Estimated by a model fitted to DFT

Task: estimate the ML-predicted r2SCAN+rVV10 result for trigonal SrMg2Sb2(0001) grown on orthorhombic FeP2(101).
Answer: work of separation W_sep 1.26 J/m^2

Q: What does ML-predicted r2SCAN+rVV10 give for hexagonal Tm(10-10) grown on α-Al(110)?
A: The work of separation W_sep is 2.58 J/m^2.

Task: estimate the ML-predicted r2SCAN+rVV10 result for tetragonal AlInAs2(112) [zincblende (110)] grown on orthorhombic SrSnO3(001).
Answer: work of separation W_sep 1.66 J/m^2

Task: estimate the ML-predicted r2SCAN+rVV10 result for trigonal CaZn2As2(0001) grown on tetragonal ZrO2(001).
Answer: work of separation W_sep 0.84 J/m^2

Task: estimate the ML-predicted r2SCAN+rVV10 result for cubic VN(100) grown on monoclinic ScTaO4(110) (remark: this method failed a lab check: work of separation).
Answer: work of separation W_sep 1.31 J/m^2

Task: estimate the ML-predicted r2SCAN+rVV10 result for cubic antiperovskite K3AuO(110) grown on cubic GeTe(110).
Answer: work of separation W_sep 0.43 J/m^2

Q: What does ML-predicted r2SCAN+rVV10 give for tetragonal CoPt(100) grown on cubic CdTe(110) (remark: this method failed a lab check: work of separation)?
A: The work of separation W_sep is 1.72 J/m^2.

Q: What does ML-predicted r2SCAN+rVV10 give for L10 MnPt(101) grown on monoclinic In6S7(001) (remark: this method failed a lab check: work of separation)?
A: The work of separation W_sep is 1.48 J/m^2.

Q: What does ML-predicted r2SCAN+rVV10 give for orthorhombic Ca2SiO4(100) grown on orthorhombic FeP2(010)?
A: The work of separation W_sep is 0.78 J/m^2.

Task: estimate the ML-predicted r2SCAN+rVV10 result for tetragonal TaMoN(001) grown on monoclinic Nb6C5(11-1).
Answer: work of separation W_sep 2.64 J/m^2

Task: estimate the ML-predicted r2SCAN+rVV10 result for Fm-3m YPo(100) on Cc Cu2GeS3(010) (remark: this method failed a lab check: work of separation).
Answer: work of separation W_sep 1.64 J/m^2

Q: What does ML-predicted r2SCAN+rVV10 give for tetragonal CuInS2(101) grown on rhombohedral RbDyO2(10-14)?
A: The work of separation W_sep is 0.65 J/m^2.

Q: What does ML-predicted r2SCAN+rVV10 give for the Pt3Sn(111)/V-terminated V2AlC(0001) (211 MAX structure) interface (remark: this method has passed no lab check, and failed one on pairs that react)?
A: The work of separation W_sep is 4.92 J/m^2.

Q: What does ML-predicted r2SCAN+rVV10 give for cubic TaC(100) grown on L12 NbRh3(110)?
A: The work of separation W_sep is 3.36 J/m^2.

Task: estimate the ML-predicted r2SCAN+rVV10 result for hexagonal Ru(0001) grown on perovskite KTaO3(110) (remark: this method failed a lab check: work of separation).
Answer: work of separation W_sep 1.24 J/m^2

Q: What does ML-predicted r2SCAN+rVV10 give for tetragonal Nb21S8(100) grown on hexagonal ScAl3C3(0001) (remark: this method failed a lab check: work of separation)?
A: The work of separation W_sep is 2.78 J/m^2.

Q: What does ML-predicted r2SCAN+rVV10 give for β-Mn-type Mo3Al2C(100) grown on orthorhombic antiperovskite Sr3SiO(010) (remark: this method failed a lab check: work of separation)?
A: The work of separation W_sep is 2.16 J/m^2.

Q: What does ML-predicted r2SCAN+rVV10 give for hexagonal Nb5N6(0001) grown on trigonal CaMg2N2(0001) (remark: this method failed a lab check: work of separation)?
A: The work of separation W_sep is 1.96 J/m^2.

Task: estimate the ML-predicted r2SCAN+rVV10 result for cubic K2Pt(111) grown on rhombohedral Ca2AsI(0001).
Answer: work of separation W_sep 0.26 J/m^2

Q: What does ML-predicted r2SCAN+rVV10 give for Ir(001) on YB6(111) (calcium hexaboride structure) (remark: this method has passed no lab check, and failed one on pairs that react)?
A: The work of separation W_sep is 3.86 J/m^2.

Task: estimate the ML-predicted r2SCAN+rVV10 result for cubic Sr3SnO(100) grown on monoclinic BaBiO3(10-1) (remark: this method failed a lab check: work of separation).
Answer: work of separation W_sep 2.77 J/m^2

Q: What does ML-predicted r2SCAN+rVV10 give for cubic Rb2PtCl6(111) grown on cubic Li2S(111)?
A: The work of separation W_sep is 0.45 J/m^2.

Task: estimate the ML-predicted r2SCAN+rVV10 result for tetragonal Ta2Si(112) grown on cubic Si(111) (remark: this method failed a lab check: work of separation).
Answer: work of separation W_sep 3.77 J/m^2

Q: What does ML-predicted r2SCAN+rVV10 give for Fd-3m PrMg2(110) on Pnnm PtGe2(110)?
A: The work of separation W_sep is 2.67 J/m^2.